| Compound | Method | ρ_mass [g/cm3] |
|---|---|---|
| Si10As27Se63 glass (at.%) | an ML model of a learned potential | 3.9 |
| Se78S22 glass (at.%) | an ML model of a learned potential | 3.6 |
| amorphous Si72Zn18Sm10 oxynitride with 26% N | an ML model of a learned potential | 3.2 |
| Ge23As9Sb20Se35S13 glass (at.%) | an ML model of a learned potential | 4.6 |
| amorphous Si52Al38Sr10 oxide | an ML model of a learned potential | 2.6 |
| amorphous Ga88La7Y5 oxynitride with 20% N | an ML model of a learned potential | 4.6 |
| Si0.87Sc0.13O1.61N0.22 glass | an ML model of a learned potential | 2.5 |
| Al0.53Si0.31La0.16O1.18N0.31 glass | an ML model of a learned potential | 3.6 |
| melt-quenched amorphous titanium silicon magnesium oxynitride (Si/(Ti+Si+Mg) = 0.36, Mg/(Ti+Si+Mg) = 0.26, N/(N+O) = 0.09) | an ML model of a learned potential | 3.2 |
| Sb8Te35Se57 glass (at.%) | an ML model of a learned potential | 5.0 |
| Ge17Si15S68 glass (at.%) | an ML model of a learned potential | 2.0 |
| amorphous Si98Sc2 oxynitride with 18% N | an ML model of a learned potential | 2.4 |